Surrogate-model predictions

[ML-predicted r²SCAN+rVV10] Fm-3m Al(111)/P2_1/m Ta2Se3(10-1) stack: interfacial work of separation = 0.6 J/m²
[ML-predicted r²SCAN+rVV10] I4/mmm VNi3(101) on Fm-3m Cu(111): interfacial work of separation = 4.02 J/m²
[ML-predicted r²SCAN+rVV10] R-3m Y2C(0001)/Ibam SiS2(100) stack (remark: this method failed a lab check: work of separation): interfacial work of separation = 1.72 J/m²
[ML-predicted r²SCAN+rVV10] Fm-3m Pb(100)/P2_13 RuGe(110) stack (remark: this method failed a lab check: work of separation): interfacial work of separation = 1.62 J/m²